Estimates for ideal, clean interfaces

Compound	Method	Remark	Ideal work of separation (W_sep) [J/m²]
PtGe2 (010) (Pnnm)/LaSeF (10-12) (P63/mmc) junction	estimated r2SCAN+rVV10	this method failed a lab check: work of separation	0.9
HfGe2 (010) (Cmcm)/V6C5 (0001) (P3112) junction	estimated r2SCAN+rVV10	-	4
P21/m Ir4Si5(10-1) on P-3m1 MgI2(0001)	estimated r2SCAN+rVV10	this method failed a lab check: work of separation	0.3
IrO2 (100) (P42/mnm)/HfO2 (110) (Fm-3m) junction	estimated r2SCAN+rVV10	this method failed a lab check: work of separation	2.2